# Properties predicted by machine learning for known or invented materials (not simulated directly)

According to ML-r2SCAN0, Sc<sub>3</sub>BiO<sub>6</sub> in Pbcm (remark: without LO-TO splitting) has a highest zone-center phonon of 730 cm-1.

At the ML-r2SCAN+rVV10 level, InScSe<sub>2</sub>I<sub>2</sub>O<sub>14</sub> in P-1 shows a predicted band gap of 3.8 eV.

According to ML-r2SCAN+rVV10, a film of RuAl(110) on MgTiO<sub>3</sub>(0001) (remark: this method failed a lab check) has a work of separation of 0.9 J/m².

According to ML-hybrid DFT (HSE06), amorphous Si<sub>0.68</sub>La<sub>0.32</sub>O<sub>x</sub> (remark: a learned potential made the glass) has a predicted gap with tail states of 5.8 eV.